Machine-learning estimates, not calculations

formula	symmetry	system	theory	remark	result
bixbyite Sc2O3	-	1NN complex of Sn on the Sc sublattice with an extra H atom between lattice sites	surrogate HSE06	shallow levels aren't counted	transition level above valence band (0/-2) 4.72 eV
β-Ga2O3	-	first-neighbour pair formed by the F_O substitutional defect and interstitial F	ML-HSE06	shallow levels aren't counted	transition level above valence band (+1/0) 0.51 eV
antiferrodistortive SrTiO3	-	N occupying one O site and one K atom in place of a host Sr atom side by side	surrogate HSE06	shallow levels aren't counted	ε(+4/+3) − E_V 1.11 eV
ferroelectric orthorhombic HfO2	-	nearest-neighbor pair of zirconium on the hafnium site and sodium substituting for hafnium	ML-predicted HSE06	shallow levels aren't counted	ε(+1/0) − E_V 0.68 eV
bixbyite In2O3	-	1NN complex of Sc occupying one In site with the Sc-on-In substitution	ML-estimated HSE06	shallow levels aren't counted	+1/0 charge-state transition energy above the VBM 0.51 eV
wurtzite AlN	P63mc	N interstitial directly beside Be substituting for Al	ML-predicted HSE06	shallow levels aren't counted	(+1/0) level measured from the valence band maximum 1.36 eV
hexagonal La2O3	-	nearest-neighbour pair of the C_La substitutional defect and P at a site normally held by O	surrogate HSE06	shallow levels aren't counted	transition level above valence band (-2/-4) 4.27 eV
anatase (TiO2)	-	1NN complex of the Ag-on-Ti substitution with Ag substituting for Ti	surrogate HSE06	shallow levels aren't counted	ε(+1/0) − E_V 0.68 eV
θ-Al2O3	C2/m	1NN complex of an interstitial Fe atom with one Ge atom in place of a host Al atom	estimated HSE06	shallow levels aren't counted	thermodynamic +3/+2 level above the valence band 1.49 eV
beta-Si3N4	-	nearest-neighbor pair of a lithium interstitial and an extra, interstitial lithium atom	ML-HSE06	shallow levels aren't counted	+2/0 thermodynamic level (from VBM) 3.56 eV
cubic BN	-	Ag_B-Fe_B pair	ML-predicted HSE06	shallow levels aren't counted	-2/-3 charge-state transition energy above the VBM 5.41 eV
diamond	-	Hf_C-V_C pair	ML-HSE06	shallow levels aren't counted	ε(0/-1) − E_V 2.1 eV
CuAu-I ordered InGaAs2	P-4m2	Zn substituting for Ga adjacent to the Ag_Ga substitutional defect, an ordered alloy	ML-predicted HSE06	shallow levels aren't counted	transition level above valence band (0/-1) 0.12 eV
α-quartz SiO2	-	Y at a site normally held by Si and one S atom in place of a host O atom side by side	ML-HSE06	shallow levels aren't counted	transition level above valence band (+3/+2) 0.68 eV
germanium	-	Cr_i defect directly beside Bi on the Ge sublattice	ML-predicted HSE06	shallow levels aren't counted	thermodynamic charge transition level (+1/0) from the valence band 0.74 eV
orthorhombic Si2N2O	-	nearest-neighbour pair of C substituting for O and an interstitial H atom	ML-predicted HSE06	shallow levels aren't counted	ε(-1/-3) referenced to the valence band edge 6.49 eV
wurtzite BeO	-	S_O-V_Be complex	ML-HSE06	shallow levels aren't counted	transition level above valence band (0/-1) 3.58 eV
rhombohedral LaAlO3	-	P on O's site next to Zr on La's site	ML-HSE06	shallow levels aren't counted	0/-1 charge-state transition energy above the VBM 4.96 eV
ZrSiO4	I41/amd	N_O substitutional defect paired with a single B atom replacing Zr at nearest-neighbour distance	ML-predicted HSE06	shallow levels aren't counted	ε(0/-1) − E_V 2.54 eV
α-SnO	-	nearest-neighbour configuration of the Na interstitial and Zn at a site normally held by Sn	ML-estimated HSE06	shallow levels aren't counted	0/-1 charge-state transition energy above the VBM 0.21 eV
Hf0.5Zr0.5O2 in hafnia's polar orthorhombic form, with Hf and Zr in alternate (001) planes	-	Ca_Hf-Lu_Zr pair	estimated HSE06	shallow levels aren't counted	thermodynamic charge transition level (-1/-3) from the valence band 1.42 eV
4H-SiC	-	nearest-neighbor pair of a F atom at an interstitial site and an Al_Si substitution	ML-predicted HSE06	shallow levels aren't counted	0/-2 thermodynamic level (from VBM) 1.59 eV
zinc-blende GaAs	-	substitutional F on the As site directly beside substitutional Se on the As site	ML-predicted HSE06	shallow levels aren't counted	ε(+3/+1) above the valence band maximum 0.33 eV
diamond cubic Si	Fd-3m	Ag_Si-Cr_i complex	ML-predicted HSE06	shallow levels aren't counted	0/-1 level relative to the VBM 0.89 eV